# Surrogate-model predictions for possibly hypothetical materials

| Formula | Theory | Remark | Barrier height ΦBn [eV] |
|---|---|---|---|
| ZrGe₂/c-BN (001) metal-semiconductor junction | ML-r2SCAN with HSE06 band edges | this method failed a lab check | 3.32 |
| Ni2B on Si(001), with segregated Sn | ML-r2SCAN with HSE06 band edges | this method failed a lab check | 0.52 |